Estimated by a model fitted to DFT

* bixbyite Sc2O3, migration of the Fe interstitial, neutral: ML-r2SCAN migration barrier 0.73 eV
* theta-Al2O3, P_Al-H_i associate: estimated HSE06 (remark: shallow levels aren't counted) transition level above valence band (+1/-1) 5.12 eV